# Neural-network predictions

ML-r2SCAN+U gives Lu<sub>2</sub>NiO<sub>4</sub> in #66 a m<sub>h</sub> of 1.5 m0.
ML-r2SCAN predicts that a (010) slab of BaYAgSe<sub>3</sub> in #63 has a γ<sub>surf</sub> of 0.6 J/m2.
ML-r2SCAN predicts that the (150) surface of Hf2CuGe4 in Cmcm has a WF of 4.5 eV.
ML-r2SCAN gives Li<sub>6</sub>Hf<sub>3</sub>H<sub>8</sub>C<sub>10</sub>N<sub>8</sub> in #190 a high-frequency dielectric constant of 3.8.
ML-r2SCAN+rVV10 predicts that Ge-Se-Te glass (28 at.% Se and 18 at.% Te, balance Ge) (remark: a learned potential made the glass) has an elastic modulus (E) of 33 GPa.
ML-r2SCAN gives Na<sub>3</sub>Sr<sub>12</sub>LiNb<sub>4</sub>P<sub>4</sub>O<sub>34</sub> in #14 an estimated band gap of 3.7 eV.
ML-r2SCAN+D3 gives amorphous Si7Ge11Se36S46 (remark: a learned potential made the glass) an estimated bandgap without tail states of 2.1 eV.
ML-r2SCAN+rVV10 with HSE06 band edges predicts that a N substitutional on O in Sn<sub>2</sub>(SO<sub>4</sub>)<sub>3</sub> in #2 (remark: further charges may be stable) has an E(0/-) - E<sub>VBM</sub> of 1.3 eV.
ML-r2SCAN predicts that Cd<sub>2</sub>ZnTe<sub>3</sub> in #44 has a static dielectric constant of 11.
ML-r2SCAN+rVV10 with HSE06 band edges predicts that a La substitutional on Ba in BaAg<sub>2</sub>SnSe<sub>4</sub> in #23 (growth conditions giving the lowest defect formation energy) (remark: further charges may be stable) has a defect formation energy E^f for a mid-gap Fermi level of 1.1 eV.
an ML model of the study of adsorption in HSE06 (starting from r2SCAN+rVV10's structures) gives a (101) slab of TiWSi<sub>4</sub> in #123 a ΔE_O* (HSE06) of -1.0 eV.
ML-r2SCAN predicts that La<sub>2</sub>Ni<sub>4</sub>GaGe<sub>3</sub> in #115 has a bare plasma frequency ω<sub>pl</sub> of 4.0 eV.
ML-r2SCAN gives Tl<sub>2</sub>SeO<sub>4</sub> in #19 an estimated band gap of 3.8 eV.
ML-r2SCAN with HSE06's shift predicts that amorphous Hf51Zr34Lu8Ti7 oxide (remark: a learned potential made the glass; this method failed a lab check) has an estimated Tauc band gap of 4.6 eV.
ML-r2SCAN+rVV10 with HSE06 band edges predicts that monolayer Bi2Te3 on NbC(100) (remark: this method failed a lab check) has a Schottky barrier Φ<sub>n</sub> of -0.9 eV.
ML-r2SCAN predicts that Ca-Zr-Mg glass (16 at.% Zr and 13 at.% Mg, balance Ca) (remark: a learned potential made the glass; the modulus is about 15% above a fully relaxed glass's) has an elastic modulus (E) of 20 GPa.
ML-r2SCAN gives bismuth aluminum zirconium oxide glass (Bi<sub>0.6</sub>Al<sub>0.29</sub>Zr<sub>0.11</sub>O<sub>1.555</sub>) (remark: a learned potential made the glass) a DC dielectric constant of 21.
ML-r2SCAN gives a (331) slab of TiNiCuGa in #216 a WF of 4.3 eV.
ML-r2SCAN predicts that LaSi<sub>2</sub>/α-Ga<sub>2</sub>O<sub>3</sub>(0001) has an interfacial energy γ of -3.5 J/m2.
ML-r2SCAN predicts that the dilute limit of Ga doping in fcc Pt has a solution energy referenced to the solute's elemental chemical potential of -1.8 eV.
ML-r2SCAN+rVV10 predicts that monolayer BiOBr on an Au(100) electrode has an unrelaxed interfacial cleavage energy of 0.4 J/m2.
ML-r2SCAN+rVV10 predicts that the dilute limit of Ru doping in Sb in #12 has a solution energy referenced to the solute's elemental chemical potential of 0.9 eV.
ML-HSE06 predicts that TaNb2Te5 in P63/mmc has an estimated band gap of 0.0 eV.
ML-r2SCAN predicts that TiRu<sub>2</sub>O<sub>6</sub> in #136 (remark: without LO-TO splitting) has a highest optical phonon frequency at Γ of 754 1/cm.
ML-HSE06 gives SrSbF<sub>6</sub> in #166 a high-frequency dielectric constant of 2.2.
ML-r2SCAN predicts that La<sub>2</sub>Ru<sub>2</sub>Si in #15 has a shear elastic modulus of 25 GPa.
ML-r2SCAN with HSE06's shift gives Te-Ge-In glass (7 at.% Ge and 2 at.% In, balance Te) (remark: a learned potential made the glass; this method failed a lab check) an estimated Tauc band gap of 0.5 eV.
ML-r2SCAN predicts that a (10-11) slab of Al<sub>2</sub>In<sub>4</sub>Cu<sub>5</sub>Os in #166 has a WF of 4.3 eV.
ML-r2SCAN with hybrid band edges predicts that amorphous La0.8Hf0.2O1.37N0.15 on Ge (remark: a learned potential made the glass; this method failed a lab check) has a conduction band discontinuity (La<sub>0.8</sub>Hf<sub>0.2</sub>O<sub>1.37</sub>N<sub>0.15</sub> relative to Ge) of 2.4 eV.
ML-r2SCAN+rVV10 gives amorphous Al54Hf46 oxynitride with 28% N (remark: a learned potential made the glass) a volumetric mass density of 6.7 g cm⁻³.
ML-r2SCAN predicts that a (110) slab of AlZrSbO<sub>6</sub> in #102 has a VBM depth below vacuum of 7.7 eV.
ML-r2SCAN predicts that Lu3B2N3 in P2/m has a bare plasma frequency ω<sub>pl</sub> of 3.4 eV.